Estimates for ideal, clean interfaces

- P-31c Ti3O(0001) on I4/mmm TaNi2(001): estimated r²SCAN+rVV10 work of separation (WoS) 4.93 J m-2
- Pm-3m NbIr3(110) on Fm-3m Cu(110): estimated r²SCAN+rVV10 work of separation (WoS) 4.16 J m-2